Estimates, from a fitted model

ML-estimated θ_D [K]:
Al2GeO5 720
Ho0.0645Mn2.0855Ir5B2 [P4/mbm, No. 127] 300
Zr2Ni0.74Fe0.26 230
YPRu2O 350
LaEr4 170
Ho2ZnSe4 220
Cr2SiSn 380
CsScP4O12 430
ScMn2As2 310
HfMnSb [F-43m, No. 216] 280
NdCoSn 260
MgP0.01Hg0.99 180
LuGa4 260
LuPdP 280
PbBi0.76Sb1.24Te4 160
InCuS0.2Se1.8 230
Si4As6Pd7 250
BaSrSi3 300
ScB2Pt2N 340
Y0.9Zr0.1 230
PrCr2Rh2N 330
NiTi3C2 590
SrSn3 200
Mg3Fe2Si3W3O21 490